Estimated by a model fitted to DFT

Q: What does ML-HSE06 give for the 1NN complex of Mn occupying one Al site with O on the N sublattice in wurtzite AlN [P63mc]?
A: The binding energy (positive if they attract) (Mn_Al(-1) + O_N(0) → Mn_Al–O_N(-1)) is 0.99 eV.

Q: What does estimated HSE06 give for a nearest-neighbor pair of an extra, interstitial Mn atom and Ca at an Al site in α-Al2O3 [R-3c]?
A: The energy gain upon Ca_Al(-1) + Mn_i(+3) → Ca_Al–Mn_i(+2) is 1.76 eV.

Task: estimate the ML-predicted HSE06 result for the Au_Si-Pd_Si complex in Si-I.
Answer: Fermi-level-dependent binding energy at mid-gap 1.51 eV